Estimates, from a fitted model

Columns: ML-estimated band gap [eV]; ML-estimated atomic volume [Å³]; ML-estimated thermal expansion coefficient [ppm/°C]; ML-estimated bulk modulus B [GPa]; ML-estimated heat conductivity [W/(m K)]
Ba2InTa0.99Bi0.01O6 is 4.1 14.28 7.4 157 4.4
AgAl0.9Ga0.1Te2 is 2.1 29.6 7.4 43.6 1.0
Cd₀.₉Sb₀.₀₆Al₀.₁Te₀.₉₄ is 1.5 33.0 6.6 40.8 1.5
SnAg₂BaSSe₃ is 1.5 27.1 14.9 34.1 0.44
PPb4S4I2Br is 1.9 29.0 21.9 26.5 0.38
Ge₄Pb₂S₉F₂ is 2.5 22.5 12.4 34.8 0.8
Bi5PO10 (P21/c) is 3.1 15.15 13.5 70 1.1
I₂Se is 1.5 37.9 42.2 10.3 0.8